Machine-learning estimates, not calculations

Formula  Functional  Remark  Result
hexagonal MoS₂(0001) on top of GdScO₃(110)  ML-estimated r2SCAN+rVV10  -  work of separation per unit area 0.48 J/m^2
Nb₃B₄(001) on top of La₂SiO₅(010)  ML-estimated r2SCAN+rVV10  this method failed a lab check: work of separation  work of separation per unit area 1.3 J/m^2
Im-3m Na(100) on I-43m Li3NbO4(100)  ML-estimated r2SCAN+rVV10  this method failed a lab check: work of separation  work of separation per unit area 0.47 J/m^2
Nb₃Te(100) on top of LaSn₃(100)  ML-estimated r2SCAN+rVV10  -  work of separation per unit area 2.6 J/m^2
BAs(110) on top of BaSnO₃(110)  ML-estimated r2SCAN+rVV10  -  work of separation per unit area 2.22 J/m^2
P63/mmc Ti2AlN(0001) on Pm-3m NdZn(111)  ML-estimated r2SCAN+rVV10  -  work of separation per unit area 3.27 J/m^2
YNiSb(100) on top of InAs(100)  ML-estimated r2SCAN+rVV10  -  work of separation per unit area 2.19 J/m^2
LaPb₃(111) on top of Au(100)  ML-estimated r2SCAN+rVV10  -  work of separation per unit area 2.03 J/m^2
Pt₂Te₃(0001) on top of TiGa₃(112)  ML-estimated r2SCAN+rVV10  -  work of separation per unit area 0.9 J/m^2
Co₂MnSn(100) on top of Ho(0001)  ML-estimated r2SCAN+rVV10  -  work of separation per unit area 3.88 J/m^2
Cd(0001) on WO2(100) (tugarinovite structure)  ML-estimated r2SCAN+rVV10  this method has passed no lab check, and failed one on pairs that react  interface separation energy 0.77 J/m^2
Pd(001) on CoSi₂(111)  ML-estimated r2SCAN+rVV10  this method has passed no lab check, and failed one on pairs that react  interface separation energy 4.24 J/m^2
CuZn(110) on TiO2-terminated BaTiO₃(001)  ML-estimated r2SCAN+rVV10  this method failed a lab check: a work of adhesion's change between two substrates  interface separation energy 1.1 J/m^2
Mo(110) on top of HfRu(100)  ML-estimated r2SCAN+rVV10  -  work of separation per unit area 5.16 J/m^2
Ti(0001) on Ni₂B(101)  ML-estimated r2SCAN+rVV10  this method has passed no lab check, and failed one on pairs that react  interface separation energy 5.33 J/m^2
Zr₂Ni(110) on top of TiB₂(0001)  ML-estimated r2SCAN+rVV10  -  work of separation per unit area 7.05 J/m^2
Mn₂Au(110) on top of cubic GeTe(111)  ML-estimated r2SCAN+rVV10  this method failed a lab check: work of separation  work of separation per unit area 1.25 J/m^2
Bi(0001) on ThO2(110) (fluorite structure)  ML-estimated r2SCAN+rVV10  this method failed a lab check: a work of adhesion's change between two substrates  interface separation energy 0.52 J/m^2
P63/mmc Ti2GaC(0001) on Fd-3m LaPt2(110)  ML-estimated r2SCAN+rVV10  -  work of separation per unit area 3.98 J/m^2
LaCuO₃(101̄4) on top of Nb₂Se(100)  ML-estimated r2SCAN+rVV10  -  work of separation per unit area 3.21 J/m^2
ScCl₃(0001) on top of ZnO(0001)A  ML-estimated r2SCAN+rVV10  -  work of separation per unit area 1.12 J/m^2
P4/mmm NbIr(110) on R-3m MgB9N(0001)  ML-estimated r2SCAN+rVV10  this method failed a lab check: work of separation  work of separation per unit area 4.31 J/m^2
LaSe(100) on top of NdSF(001)  ML-estimated r2SCAN+rVV10  this method failed a lab check: work of separation  work of separation per unit area 1.11 J/m^2
Pm-3n Cr3Si(110) on Im-3m Li(110)  ML-estimated r2SCAN+rVV10  -  work of separation per unit area 2.35 J/m^2
TaGe₂(101̄1) on top of HfSi₂(021)  ML-estimated r2SCAN+rVV10  -  work of separation per unit area 2.7 J/m^2
BaSnO₃(100) on top of Ba₂NF(011̄2)  ML-estimated r2SCAN+rVV10  -  work of separation per unit area 1.95 J/m^2
Ni₃Si(111) on top of Mg₂PN₃(100)  ML-estimated r2SCAN+rVV10  this method failed a lab check: work of separation  work of separation per unit area 1.46 J/m^2
P21/c Ba2TiO4(10-1) on Pnma LaGaO3(100)  ML-estimated r2SCAN+rVV10  -  work of separation per unit area 1.57 J/m^2
I-43d Cu15Si4(110) on P63/mmc Zr(10-10)  ML-estimated r2SCAN+rVV10  -  work of separation per unit area 3.67 J/m^2
R-3c NdAlO3(10-14) on Ia-3 Lu2O3(110)  ML-estimated r2SCAN+rVV10  -  work of separation per unit area 1.81 J/m^2
P63/mmc Os(10-10) on Pnnm In4Se3(010)  ML-estimated r2SCAN+rVV10  this method failed a lab check: work of separation  work of separation per unit area 1.62 J/m^2
FeSn(0001) on top of BaTe₃(101)  ML-estimated r2SCAN+rVV10  this method failed a lab check: work of separation  work of separation per unit area 1.48 J/m^2